ML-DFT-r2SCAN predicts that Ba1 Pb3 Pt1 in I4mm has an estimated band gap with SOC of 0.00 eV.
ML-r2SCAN+rVV10 predicts that Ge12 H9 N5 Pt1 S2 in P-1 has an estimated band gap with SOC of 1.24 eV.